Surrogate-model predictions

At the ML-estimated r2SCAN level, diffusing Mo interstitials, q = +3 in In2O3 (space group Ia-3) (bixbyite) shows an activation energy for migration of 1.76 eV.
According to ML-estimated r2SCAN, diffusing Ca interstitials, q = +2 in Hf0.5Zr0.5O2 in hafnia's polar orthorhombic form, with Hf and Zr in alternate (001) planes has an energy barrier for diffusion (excluding formation) of 2.1 eV.
At the ML-predicted HSE06 level, Mn in interstitial configuration, q = +3 in LiTaO3 (space group R3c) (rhombohedral) shows an activation energy for migration of 1.8 eV.
At the estimated HSE06 level, diffusing Fe interstitials carrying total charge 0 in zinc-blende GaAs shows a migration barrier of 0.51 eV.
At the estimated r2SCAN level, S migration by the interstitial mechanism in CaF2 (space group Fm-3m) (fluorite-type, charge 0) shows a migration barrier of 0.63 eV.
According to ML-r2SCAN, N_int [-1] in rhombohedral YOF has an energy barrier for diffusion (excluding formation) of 1.54 eV.
According to ML-estimated r2SCAN, Fe_int^0 in ZrO2 (tetragonal) has an energy barrier for diffusion (excluding formation) of 1.56 eV.
According to ML-r2SCAN, C substituting Ni and migrating via a Ni vacancy in NiSi (space group Pnma) (orthorhombic) has a long-range migration barrier of 2.12 eV.
At the surrogate HSE06 level, P_i(+1) in Y2O3 (bixbyite) shows an activation energy for migration of 1.38 eV.
At the ML-estimated HSE06 level, Si-site Sn with an adjacent Si vacancy in the +2 charge state in Si (space group Fd-3m) (diamond-cubic) shows a migration enthalpy of 1.78 eV.
At the ML-estimated r2SCAN level, Fe interstitial [+3] in GeO2 (space group P42/mnm) (rutile) shows a diffusion barrier of 0.75 eV.
At the ML-predicted r2SCAN level, interstitially diffusing Ge in charge state +4 in rhombohedral LaAlO3 shows a diffusion barrier of 1.91 eV.
According to surrogate r2SCAN, Lu_Ta–V_Ta pair in TaN (space group P-6m2) (WC-type) has an activation energy for migration of 4.16 eV.
According to surrogate r2SCAN, La_Ga + V_Ga complex, q = -3 in GaP (space group F-43m) (zinc-blende) has an activation energy for migration of 2.46 eV.
According to estimated r2SCAN, vacancy-mediated Hf_Ta (V_Ta partner) in TaC (space group Fm-3m) (rock-salt) has a migration barrier of 5.08 eV.
According to ML-r2SCAN, the Fe_Hf-V_Hf pair, q = -5 in monoclinic HfO2 has a migration barrier of 2.65 eV.